Neural-network predictions for possibly hypothetical materials (not calculations).

[ML-DFT (r2SCAN)] RuSb2 (Pnnm) (remark: without LO-TO splitting): top optical phonon = 243 cm-1
[ML-r2SCANh] BaMg4S5 (C2/m) (remark: without LO-TO splitting): top optical phonon = 367 cm-1